Within an ML model of a dielectric-dependent hybrid with spin–orbit coupling, Sr0.5Pb0.5ZrO3/BaSn0.75Ge0.25O3 on BiLuO3(001) (remark: this method failed a lab check) is found to have a hole barrier from the first layer into the second of 1.1 eV.